| Crystal | Space group | System | Method | Remark | Result |
|---|---|---|---|---|---|
| Pd (111)/CaWO4 (001) interface | - | - | ML-r²SCAN+rVV10 with HSE06 band edges | - | Ec − EF at the interface 1.77 eV |
| PdBaSeO5F2 | #14 | F monovacancy | ML-r²SCAN with HSE06 band edges | further charges may be stable | trap level Et − Ev (+/0) 1.54 eV |
| (100) FeY2B10 surface | #55 | - | ML-r2SCAN meta-GGA | - | work function φ 4.17 eV |
| YC2 on AlN(10-10) | - | - | ML-r2SCAN meta-GGA | - | interface energy E_int 1.64 J/m^2 |